crystal, space group, case, theory, solution energy relative to the elemental solute [eV]
bismuth, No. 166, dilute Mn dopant, ML-r²SCAN+rVV10, 1.04
tellurium, No. 139, dilute Ti dopant, ML-DFT (r2SCAN), -1.70
Mo, Pm-3n, dilute Mg solute, ML-DFT (r2SCAN), 0.86
fcc scandium, -, dilute Y dopant, ML-DFT (r2SCAN), 0.49
In, I4/mmm, dilute Sr solute, ML-DFT (r2SCAN), -1.43
fcc gallium, -, dilute Cu dopant, ML-DFT (r2SCAN), 0.13
ω-hafnium, -, dilute Ni dopant, ML-DFT (r2SCAN), 0.65
tungsten, -, dilute Sn dopant, ML-DFT (r2SCAN), 1.84
Nb, P63/mmc, dilute As solute, ML-DFT (r2SCAN), -1.28